Estimates for ideal, clean interfaces

According to ML-r²SCAN+rVV10, rhombohedral gallium oxide (0001)/thorium disulfide (001) has a work of separation of 1.4 J/m².
According to ML-r²SCAN+rVV10, tantalum arsenide (103)/PaAs2 (001) has a work of separation of 1.1 J/m².
At the ML-r²SCAN+rVV10 level, AuSn (10-10)/lanthanum antimonide (100) shows a work of separation of 1 J/m².
At the ML-r²SCAN+rVV10 level, P-3m1 PtS2(0001) on Cmce LaOS(110) shows a work of separation of 0.5 J/m².
According to ML-r²SCAN+rVV10, rhombohedral copper aluminum oxide (01-12)/lanthanum yttrium oxide (100) has a work of separation of 1.6 J/m².
At the ML-r²SCAN+rVV10 level, TmMg (100)/diiridium phosphide (100) shows a work of separation of 5.2 J/m².
According to ML-r²SCAN+rVV10, pentatantalum trisilicide (101)/BiGaO3 (001) (remark: this method failed a lab check: work of separation) has a work of separation of 2.2 J/m².
According to ML-r²SCAN+rVV10, dimolybdenum nitride (101)/barium stannate (110) (remark: this method failed a lab check: work of separation) has a work of separation of 2.9 J/m².
At the ML-r²SCAN+rVV10 level, titanium aluminum carbide 312 (0001)/thallium (10-11) shows a work of separation of 2.3 J/m².
At the ML-r²SCAN+rVV10 level, titanium trialuminide (112)/niobium diantimonide (20-1) shows a work of separation of 1.9 J/m².
According to ML-r²SCAN+rVV10, P-3m1 Sb2Te(0001) on Fm-3m BaF2(111) (remark: this method failed a lab check: work of separation) has a work of separation of 0.3 J/m².
According to ML-r²SCAN+rVV10, Pnma Li3PO4(100) on Pmn21 Cu2ZnSiS4(110) has a work of separation of 0.4 J/m².
At the ML-r²SCAN+rVV10 level, R-3m B13C2(01-12) on P-3m1 TiS2(0001) (remark: this method failed a lab check: work of separation) shows a work of separation of 1.7 J/m².
According to ML-r²SCAN+rVV10, YNi2 (110)/NiMnSb (111) has a work of separation of 3.6 J/m².
According to ML-r²SCAN+rVV10, Hf5Si3 (0001)/AgScSe2 (10-10) (remark: this method failed a lab check: work of separation) has a work of separation of 2.4 J/m².
According to ML-r²SCAN+rVV10, iron rhodium (111)/IrGe (011) has a work of separation of 3.4 J/m².